Estimated by a model fitted to DFT

{"compound": "F-43m GaAs(110) on Pnma Ca3SiO(001)", "method": "estimated r2SCAN+rVV10", "work of separation [J/m²]": 1.18}
{"compound": "PtSn2(111) [Fm-3m]/Cu2SnS3(010) [Cc] stack", "method": "estimated r2SCAN+rVV10", "remark": "this method failed a lab check: work of separation", "work of separation [J/m²]": 0.93}
{"compound": "ZrO2(110) [Pca21]/MgBe2N2(0001) [P-3m1] stack", "method": "estimated r2SCAN+rVV10", "work of separation [J/m²]": 1.66}
{"compound": "I-42d CuAlS2(110) on P21/m ZrS3(001)", "method": "estimated r2SCAN+rVV10", "work of separation [J/m²]": 0.34}
{"compound": "Ni3Si(110) [Pm-3m]/BaBr2(100) [Pnma] stack", "method": "estimated r2SCAN+rVV10", "remark": "this method failed a lab check: work of separation", "work of separation [J/m²]": 1.01}
{"compound": "interface between Cd(0001) and LaInO3(100)", "method": "estimated r2SCAN+rVV10", "remark": "this method failed a lab check: a work of adhesion's change between two substrates", "work of separation [J/m²]": 0.75}
{"compound": "interface between Pt(001) and NbB(111)", "method": "estimated r2SCAN+rVV10", "remark": "this method has passed no lab check, and failed one on pairs that react", "work of separation [J/m²]": 5.5}
{"compound": "P41212 SiO2(001) on Pnma SrCaSn(100)", "method": "estimated r2SCAN+rVV10", "work of separation [J/m²]": 2.48}
{"compound": "Tm(10-11) [P63/mmc]/ScGe(111) [Cmcm] stack", "method": "estimated r2SCAN+rVV10", "work of separation [J/m²]": 2.39}
{"compound": "Pm-3m Pd3Sn(111) on Pm-3m YMg(111)", "method": "estimated r2SCAN+rVV10", "work of separation [J/m²]": 3.26}
{"compound": "Im-3m Nb(110) on P63/mmc Er(0001)", "method": "estimated r2SCAN+rVV10", "work of separation [J/m²]": 3.23}
{"compound": "Ni2Si(001) [Pnma]/Ge2ON2(100) [Cmc21] stack", "method": "estimated r2SCAN+rVV10", "remark": "this method failed a lab check: work of separation", "work of separation [J/m²]": 2.87}
{"compound": "HfTe2(0001) [P-3m1]/Tb(0001) [P63/mmc] stack", "method": "estimated r2SCAN+rVV10", "work of separation [J/m²]": 1.78}
{"compound": "RbCaF3(110) [Pm-3m]/SiGe(110) [F-43m] stack", "method": "estimated r2SCAN+rVV10", "work of separation [J/m²]": 0.96}
{"compound": "P-3m1 MgI2(0001) on Fm-3m BaF2(111)", "method": "estimated r2SCAN+rVV10", "work of separation [J/m²]": 0.25}
{"compound": "Au(100) [Fm-3m]/SiGe(110) [F-43m] stack", "method": "estimated r2SCAN+rVV10", "remark": "this method failed a lab check: work of separation", "work of separation [J/m²]": 2.33}